Calculated results with some random noise added

monoclinic HfO2 [P21/c], Sr on the Hf sublattice as a nearest neighbour of the C_O substitutional defect by approximate HSE06 (remark: the host may rearrange around C_O–Sr_Hf(+1)) => fixed-charge binding energy (q = +1) 1.72 eV
4H-SiC [P63mc], complex of a Si atom occupying a C site and Ti substituting for Si by approximate HSE06 => position of the +3/+1 level above the VBM 0.69 eV
alpha-Al2O3 [R-3c], Hf at a site normally held by Al paired with a single F atom replacing O at nearest-neighbour distance by approximate HSE06 => +1/0 level, VBM-referenced 6.44 eV